Neural-network predictions for real and hypothetical materials (not calculations).

ZnSiAs₂ (zinc silicon arsenide) [I4̄2d], P_Si; ML-r²SCAN with HSE06 band edges (remark: further charges may be stable); transition level above valence band (+1/0) 1.29 eV
glassy SnInGeOx (Sn:In:Ge = 56:33:11); ML-r²SCAN+rVV10 (remark: a learned potential made the glass); Young's modulus 116 GPa
(100)-oriented Y₁₁Al₁₂ZnCo₄ surface [I4̄]; an ML model of the study of adsorption in HSE06 (starting from r²SCAN's structures); adsorption energy of N by HSE06 -2.16 eV
Ti6Ga2N [P-3m1], (10-14) surface; ML-r²SCAN; work function 3.99 eV
HSrCrF₆ [P3̄1c]; ML-r²SCAN+U (remark: without LO-TO splitting); highest zone-center phonon frequency 1935 cm⁻¹
Fd3̄m MgAl₂O₄(110)/P4₁2₁2 SiO₂(001) junction; ML-r²SCAN+rVV10 with HSE06 band edges; valence offset (film less substrate) 1.00 eV
Lu₄SnAs₂Br₈O₉ [C2]; ML-HSE; predicted band gap 3.56 eV
BeAl₂O₄(101) with a Pt(001) overlayer; ML-r²SCAN+rVV10 (remark: this method failed a lab check); work of separation 1.48 J/m²
Ga₂AsP(110) with a HfPt₃ overlayer; ML-r²SCAN; interface energy 1.04 J/m²
non-crystalline Fe–Nb–Hf–Zr (59 at.% Fe, 21 at.% Nb, 16 at.% Hf and 4 at.% Zr); ML-r²SCAN (remark: a learned potential made the glass; the modulus is about 15% above a fully relaxed glass's); Young's modulus 115 GPa
Al(001) on YPO4(100) (zircon structure); ML-r²SCAN+rVV10 with HSE06 band edges; electron barrier 3.02 eV
Ru3Lu on amorphous ZrO2 with 4.5 O/nm² between them; ML-r²SCAN (remark: a learned potential made the glass); unrelaxed work of separation 3.94 J/m²
glassy TiBaOx (Ti:Ba = 89:11); ML-r²SCAN+rVV10 (remark: a learned potential made the glass); density 4.17 g/cm³
Se2Au5In8 [P3m1]; ML-r²SCAN; shear modulus 18.5 GPa
Sr3Sc2WO9 [P-3m1]; ML-r²SCANh (remark: without LO-TO splitting); highest zone-center phonon frequency 888 cm⁻¹
K3Rb2Ta15O40 [Pc], K and Ta on each other's sites, charge: 0; ML-r²SCAN; energy to exchange two nearby atoms 4.67 eV
F4̄3m CdS(100)/F4̄3m AlSb(110) junction; ML-r²SCAN+rVV10 with HSE06 band edges; valence offset (film less substrate) -1.49 eV
glassy Ga–Sb–S (42 at.% Ga, 47 at.% Sb and 11 at.% S); ML-r²SCAN+D3 (remark: a learned potential made the glass); formation energy -0.18 eV/atom
glassy As–Sb–Se–S (31 at.% As, 13 at.% Sb, 19 at.% Se and 37 at.% S); ML-r²SCAN+D3 (remark: a learned potential made the glass); formation energy -0.08 eV/atom
Mg2MnZrN4 [P2/m]; ML-r²SCAN; bulk modulus 194 GPa
β-gallia-type Al₂O₃(100) with a CuPd(110) overlayer; ML-r²SCAN+rVV10 with HSE06 band edges; electron barrier 2.97 eV
Cr3Mg on amorphous SiO2; ML-r²SCAN (remark: a learned potential made the glass; this method failed a lab check); effective work function 3.42 eV
NiAu4Zn5 [P4/mmm]; ML-r²SCAN; predicted band gap 0.00 eV
two-layer Sb₂AgS₄ slab; ML-r²SCAN+rVV10 (remark: this method failed a lab check); work of separation 0.385 J/m²
Rb3WO(SH)S3 [Pmn21]; ML-r²SCAN and r²SCAN+rVV10; electronic permittivity 3.27
RhGe₂Si₂ [C2/m]; ML-r²SCAN; formation energy -0.16 eV per atom
ZrHfO4 [I41/amd], interstitial Zr; ML-r²SCAN with HSE06 band edges (remark: further charges may be stable); transition level above valence band (+1/0) 4.56 eV
Ba2Ga5Hg2Se [C2/c], (001) surface; ML-r²SCAN+rVV10; surface energy 0.65 J/m²
CrSi₃₅C₃₆ [P3m1]; ML-r²SCAN; predicted band gap 1.32 eV
amorphous Y67Si28Hf5 oxide; ML-r²SCAN+rVV10 (remark: a learned potential made the glass); formation energy -3.63 eV/atom
Pr₃Si₂B₁₅ [Pmma]; ML-r²SCAN; bulk modulus 159 GPa
amorphous Sb22S45Te33; ML-r²SCAN+rVV10 (remark: a learned potential made the glass); density 4.59 g/cm³